These calculated values have been blurred a little, so none is exact

4H-SiC, Al_{Si}–Be_{Si} complex by approximate HSE06 -> trap level E_t − E_v (1-/2-) 0.7 eV
ordered Hf0.5Zr0.5O2 in #7, Al_{Zr}, compositionally ordered alloy by approximate HSE06 (remark: the host may rearrange around Al_Zr(+1)) -> trap level E_t − E_v (1+/0) 1.02 eV
alpha-Al2O3 in R-3c, vacancy of O next to interstitial H by approximate HSE06 (remark: the atom fills the vacancy) -> trap level E_t − E_v (1+/1-) 6.63 eV
monoclinic Ga2O3, N_{O} by approximate HSE06 -> trap level E_t − E_v (4+/2+) 0.73 eV
monoclinic ZrO2 in P21/c, Mg on Zr's site next to Nb on Zr's site by approximate HSE06 -> trap level E_t − E_v (2-/3-) 5.09 eV
monoclinic HfO2, Ca_{Hf}–S_{O} complex by approximate HSE06 (remark: the host may rearrange around Ca_Hf–S_O(+6); Ca_Hf–S_O(+6) may not be converged; Ca_Hf–S_O(+4) may not be converged) -> trap level E_t − E_v (6+/4+) 0.06 eV
wurtzite AlN in P63mc, C on N's site by approximate HSE06 (remark: C_N(+4) may not be converged) -> trap level E_t − E_v (4+/1+) 0.61 eV
diamond (C), N_{C}–P_{C} complex by approximate HSE06 -> trap level E_t − E_v (2+/1+) 2.24 eV
Si, Ga_{Si}–C_{i} complex by approximate HSE06 (remark: the host may rearrange around Ga_Si–C_i(+1)) -> trap level E_t − E_v (1+/0) 0.58 eV